{"compound": "ZnLaAuSi3", "space_group": "Fmmm", "method": "ML-DFT (r2SCAN)", "longitudinal acoustic velocity [km s⁻¹]": 4.9}
{"compound": "IrGaTe", "space_group": "P21/c", "method": "ML-DFT (r2SCAN)", "longitudinal acoustic velocity [km s⁻¹]": 4.4}
{"compound": "Sc₂Pd₃Sn₂", "space_group": "R3m", "method": "ML-DFT (r2SCAN)", "longitudinal acoustic velocity [km s⁻¹]": 4.5}
{"compound": "Zr₁₅Zn₃Co₄Pd₈", "space_group": "P4̄3n", "method": "ML-DFT (r2SCAN)", "longitudinal acoustic velocity [km s⁻¹]": 4.9}
{"compound": "Ti₅S₈", "space_group": "Cm", "method": "ML-r2SCAN+rVV10", "longitudinal acoustic velocity [km s⁻¹]": 6.1}
{"compound": "Sr₃Al₂P₄", "space_group": "C2/c", "method": "ML-r2SCAN+rVV10", "longitudinal acoustic velocity [km s⁻¹]": 5.5}
{"compound": "SrPd₂In₃", "space_group": "Cmcm", "method": "ML-DFT (r2SCAN)", "longitudinal acoustic velocity [km s⁻¹]": 3.7}
{"compound": "Rh3PdAs4", "space_group": "P4/mmm", "method": "ML-DFT (r2SCAN)", "longitudinal acoustic velocity [km s⁻¹]": 4.8}
{"compound": "Y3V4As4", "space_group": "Immm", "method": "ML-DFT (r2SCAN)", "longitudinal acoustic velocity [km s⁻¹]": 5.6}
{"compound": "Hf₂MnGaO₆", "space_group": "P1", "method": "ML-r2SCAN+U", "longitudinal acoustic velocity [km s⁻¹]": 5.7}
{"compound": "ZnScMo₃O₈", "space_group": "Cc", "method": "ML-r2SCAN+U", "longitudinal acoustic velocity [km s⁻¹]": 6.3}
{"compound": "Zr3Zn2Pd2Sb4", "space_group": "Pm", "method": "ML-DFT (r2SCAN)", "longitudinal acoustic velocity [km s⁻¹]": 4.4}
{"compound": "Sb₅Se₅S₂", "space_group": "C2/m", "method": "ML-DFT (r2SCAN)", "longitudinal acoustic velocity [km s⁻¹]": 2.9}
{"compound": "MgZr₄Ga₅", "space_group": "P4/mmm", "method": "ML-DFT (r2SCAN)", "longitudinal acoustic velocity [km s⁻¹]": 4.9}
{"compound": "Ta₃GeO", "space_group": "P4mm", "method": "ML-DFT (r2SCAN)", "longitudinal acoustic velocity [km s⁻¹]": 4.8}
{"compound": "SmOCl", "space_group": "R3̄m", "method": "ML-DFT (r2SCAN)", "longitudinal acoustic velocity [km s⁻¹]": 3.8}
{"compound": "SrCa6Ba", "space_group": "C2/c", "method": "ML-DFT (r2SCAN)", "longitudinal acoustic velocity [km s⁻¹]": 3.4}
{"compound": "MgRhZn₂", "space_group": "I4/mmm", "method": "ML-DFT (r2SCAN)", "longitudinal acoustic velocity [km s⁻¹]": 5.0}
{"compound": "VSiAs", "space_group": "P4/nmm", "method": "ML-DFT (r2SCAN)", "longitudinal acoustic velocity [km s⁻¹]": 7.4}
{"compound": "olivine-type Ca₂SiSe₄", "method": "ML-DFT (r2SCAN)", "longitudinal acoustic velocity [km s⁻¹]": 4.2}
{"compound": "BaPd₄As₂", "space_group": "R3̄m", "method": "ML-DFT (r2SCAN)", "longitudinal acoustic velocity [km s⁻¹]": 3.7}
{"compound": "SrAl₅", "space_group": "P6/mmm", "method": "ML-DFT (r2SCAN)", "longitudinal acoustic velocity [km s⁻¹]": 6.0}
{"compound": "IrPt₂Te₄", "space_group": "C2/m", "method": "ML-DFT (r2SCAN)", "longitudinal acoustic velocity [km s⁻¹]": 3.6}
{"compound": "Ga₄Ge₂Te₇S", "space_group": "P2₁2₁2₁", "method": "ML-DFT (r2SCAN)", "longitudinal acoustic velocity [km s⁻¹]": 2.9}
{"compound": "ordered Mg₀.₅Cd₀.₅Hf", "space_group": "Fm3̄m", "method": "ML-DFT (r2SCAN)", "longitudinal acoustic velocity [km s⁻¹]": 3.9}
{"compound": "BaSc₃AlS₇", "space_group": "R3̄c", "method": "ML-DFT (r2SCAN)", "longitudinal acoustic velocity [km s⁻¹]": 5.8}
{"compound": "La₃InBi₂", "space_group": "Imm2", "method": "ML-DFT (r2SCAN)", "longitudinal acoustic velocity [km s⁻¹]": 3.3}
{"compound": "YLuPa₁₄O₃₈", "space_group": "P6̄c2", "method": "ML-DFT (r2SCAN)", "longitudinal acoustic velocity [km s⁻¹]": 5.5}
{"compound": "LaZr₂NiIr₂Ga₃", "space_group": "Amm2", "method": "ML-DFT (r2SCAN)", "longitudinal acoustic velocity [km s⁻¹]": 4.5}
{"compound": "Ca₂CuAu₃Zn₄", "space_group": "P4̄m2", "method": "ML-DFT (r2SCAN)", "longitudinal acoustic velocity [km s⁻¹]": 3.3}
{"compound": "La₇YMg₂Ga₈Ni₂₂", "space_group": "R3m", "method": "ML-DFT (r2SCAN)", "longitudinal acoustic velocity [km s⁻¹]": 4.6}
{"compound": "LaPt₂In₇", "space_group": "I4/mmm", "method": "ML-DFT (r2SCAN)", "longitudinal acoustic velocity [km s⁻¹]": 3.7}